Throughout this document, values are a machine-learned model's estimates of what the named functional would produce, not calculations or measurements. Some random noise has been added.

The predicted relaxed work of separation for a layer of Mg(0001) on a substrate of TiN(001) (rock salt structure) with 5.1e14 B atoms per square centimetre sandwiched between them (remark: not checked against measurements), using estimated r2SCAN, is 1.43 J/m2.
Here the overall cluster binding energy (all species neutral, positive when more stable than the fully separated parts) for a vacancy with one B and three Zn on neighbouring lattice sites in diamond cubic Si (Fd-3m) is given by estimated HSE06 as 5.79 eV.
Here the association energy for neutral defects (> 0 is attractive) for a pair made of a silicon substitutional and boron in an interstitial position in diamond-cubic germanium is given by estimated HSE06 as 0.7 eV.
Our estimated r2SCAN estimate of the dopant segregation energy (best interface site relative to the semiconductor interior, negative if the interface is preferred) for the H_i defect at the Si(111) face beneath a layer of Sb (arsenic type) (remark: an idealized interface) is -1.4 eV.
Estimated HSE06 | Pt at an interstitial site trapped by the dopant-decorated vacancy B2V in α-Ge | interstitial binding energy (relative to the existing neutral cluster and a distant neutral interstitial, positive if bound) | 4.22 eV
Note on a layer of Rh(111) on a substrate of Pt-terminated PtCoO2(0001) (delafossite structure) with C at a coverage of 0.43 ML sandwiched between them (remark: not checked against measurements): separation energy per unit area (after relaxation, impurity kept on the side that minimizes the energy) with estimated r2SCAN is 4.25 J/m2.
For SiC(11-20) (4H structure) coated with Cu(001), with 8.4 atoms/nm² of C at the boundary (remark: not checked against measurements), estimated r2SCAN gives the interfacial work of separation (both surfaces relaxed, impurity retained by the one that binds it more strongly) as about 1.5 J/m2.
Estimated r2SCAN+rVV10 predicts the work of separation after relaxation for V2C(110) (ζ-Fe2N structure) coated with TiN(001), with N impurities at 9.2e14 cm⁻² at the boundary (remark: this method has passed no lab check, and failed one on pairs that react) to be 1.2 J/m2.
The binding energy (positive if they attract) (between neutral defects) for Br on S's site next to interstitial Zn in 2H-MoS2 (P63/mmc), according to estimated HSE06, is 0.9 eV.
For reference, the estimated r2SCAN+rVV10 relaxed separation energy per unit area for Cu(111) bonded to Al2O3(11-20) (corundum structure) with 8.4 atoms/nm² of O in between (remark: this method failed a lab check: a work of adhesion's change between two substrates) is 2.0 J/m2.
For the N_i defect at the buried interface of Cd-covered Si(110) (remark: an idealized interface), the segregation energy per atom (most stable interface position minus a position inside the semiconductor) at the estimated r2SCAN level of theory is -1.64 eV.
The predicted interstitial trapping energy for a vacancy whose nearest neighbours include three Sb in Ge with an interstitial vanadium atom attached (remark: all defects neutral), using estimated HSE06, is 2.0 eV.
Density functional theory with estimated HSE06 puts the binding energy (positive if they attract) (between neutral defects) for the complex formed by a Cl interstitial and a Fe substitutional in Si at 1.6 eV.
For the Eb (> 0 is attractive) for neutral pair from neutral constituents for a defect pair of a substitutional scandium impurity at the silicon site and a substitutional indium impurity at the silicon site (ScSi–InSi) in Si2N2O (disilicon dinitride oxide) (Cmc21, no. 36), the estimated HSE06 value is 0.4 eV.
Based on estimated HSE06, the binding energy for neutral pair from neutral constituents (isolated defects minus complex) for the H_i–Sc_i complex in baddeleyite (ZrO2) is estimated at 0.69 eV.
